Values estimated by a neural network for possibly hypothetical materials (not calculations).

| Crystal | Method | Remark | Result |
|---|---|---|---|
| indium phosphide–InGaAs (In content 56.25%) heterointerface, (001) orientation, at the in-plane lattice constant of GaSb | ML-HSE06 + SOC | this method failed a lab check | band offset CBM(In₀.₅₆₂₅Ga₀.₄₃₇₅As) − CBM(InP) -0.39 eV |
| InAlAs (In content 56.25%)–AlAsSb (Sb content 12.5%) heterointerface, (001) orientation, at the in-plane lattice constant of InP | ML-HSE06 + SOC | this method failed a lab check | band offset CBM(AlAs₀.₈₇₅Sb₀.₁₂₅) − CBM(In₀.₅₆₂₅Al₀.₄₃₇₅As) 0.21 eV |
| InGaP (In content 68.75%)–Zn₀.₆₈₇₅Mg₀.₃₁₂₅S₀.₅₆₂₅Se₀.₄₃₇₅ heterointerface, (001) orientation, at the in-plane lattice constant of GaAs | ML-HSE06 + SOC | this method failed a lab check | band offset CBM(Zn₀.₆₈₇₅Mg₀.₃₁₂₅S₀.₅₆₂₅Se₀.₄₃₇₅) − CBM(In₀.₆₈₇₅Ga₀.₃₁₂₅P) 0.32 eV |
| In₀.₃₁₂₅Ga₀.₆₈₇₅As₀.₁₈₇₅Sb₀.₈₁₂₅–InAsP (P content 25%) heterointerface, (110) orientation, at the in-plane lattice constant of InSb | ML-HSE06 + SOC | this method failed a lab check | band offset CBM(InAs₀.₇₅P₀.₂₅) − CBM(In₀.₃₁₂₅Ga₀.₆₈₇₅As₀.₁₈₇₅Sb₀.₈₁₂₅) -0.40 eV |